Approximate values from a learned model for materials that may not exist.

We ran ML-DFT (r2SCAN) on tetragonal Ni6ZnP in P4/mmm and found that its bulk over shear modulus is 2.4.

We ran ML-r2SCAN+rVV10 on rhombohedral Na4ZnP2 in R-3m and found that its bulk over shear modulus is 2.0.

We ran ML-DFT (r2SCAN) on TiTaZn in P21/m and found that its bulk over shear modulus is 2.4.

We ran ML-DFT (r2SCAN) on cubic Co16Se7 in I-43m and found that its bulk over shear modulus is 2.3.

When Ca3ZnO4 in Pmn21 is calculated with ML-r2SCAN+U, the bulk over shear modulus is 3.6.

When trigonal LiCo9Sn4Pd6 in P-3 is calculated with ML-DFT (r2SCAN), the bulk over shear modulus is 3.2.

We ran ML-DFT (r2SCAN) on monoclinic Ba8ZnAl2 in C2/m and found that its bulk over shear modulus is 1.7.

We ran ML-DFT (r2SCAN) on cubic RuIrMgGe in F-43m and found that its bulk over shear modulus is 2.0.

When cubic AcHg2Sn in Fm-3m is calculated with ML-DFT (r2SCAN), the bulk over shear modulus is 3.6.

When tetragonal Lu3In4Ga in I4/mmm is calculated with ML-DFT (r2SCAN), the bulk over shear modulus is 1.9.

When monoclinic Pd8AgBi2 in C2/m is calculated with ML-DFT (r2SCAN), the bulk over shear modulus is 4.5.

When trigonal Zr5CrCo5Rh5 in P-3 is calculated with ML-DFT (r2SCAN), the bulk over shear modulus is 2.7.

When monoclinic Na4MnO3 in Cc is calculated with ML-r2SCAN+U, the bulk over shear modulus is 2.2.

We ran ML-DFT (r2SCAN) on trigonal Zn2Co in P-3m1 and found that its bulk over shear modulus is 2.5.

We ran ML-DFT (r2SCAN) on cubic YSb in Fm-3m and found that its bulk over shear modulus is 1.6.

We ran ML-DFT (r2SCAN) on tetragonal Ge3Co4Si in I4/mmm and found that its bulk over shear modulus is 2.8.